Estimated by a model fitted to DFT

{"compound": "Fm-3m Cu(100) on I-42d MgGeP2(110)", "method": "ML-predicted r²SCAN+rVV10", "remark": "this method failed a lab check: work of separation", "interfacial work of separation [J m-2]": 1.92}
{"compound": "R-3m MgAl2Se4(0001) on R-3m RbDyO2(10-14)", "method": "ML-predicted r²SCAN+rVV10", "interfacial work of separation [J m-2]": 0.32}
{"compound": "InTe(100) (Fm-3m)/Si(100) (Fd-3m) stack", "method": "ML-predicted r²SCAN+rVV10", "remark": "this method failed a lab check: work of separation", "interfacial work of separation [J m-2]": 1.24}
{"compound": "Sc2C(01-11) (P-3m1)/ZnSiO3(110) (C2/c) stack", "method": "ML-predicted r²SCAN+rVV10", "remark": "this method failed a lab check: work of separation", "interfacial work of separation [J m-2]": 2.32}
{"compound": "Rh(111) on Al2O3(01−12) (corundum structure)", "method": "ML-predicted r²SCAN+rVV10", "remark": "this method failed a lab check: a work of adhesion's change between two substrates", "interfacial work of separation [J m-2]": 1.58}
{"compound": "CdS(110) (F-43m)/K2Te(110) (Fm-3m) stack", "method": "ML-predicted r²SCAN+rVV10", "interfacial work of separation [J m-2]": 0.63}
{"compound": "LaGa2(0001) (P6/mmm)/AuI(001) (P4_2/ncm) stack", "method": "ML-predicted r²SCAN+rVV10", "remark": "this method failed a lab check: work of separation", "interfacial work of separation [J m-2]": 2.33}
{"compound": "Ce(001)/Ta-terminated ε-Fe2N-structured Ta2N(0001)", "method": "ML-predicted r²SCAN+rVV10", "remark": "this method has passed no lab check, and failed one on pairs that react", "interfacial work of separation [J m-2]": 3.52}